At the ML-r²SCAN level, triclinic CuNi<sub>3</sub>Ag<sub>12</sub>Au<sub>8</sub> [P-1] shows a predicted band gap of 0.00 eV.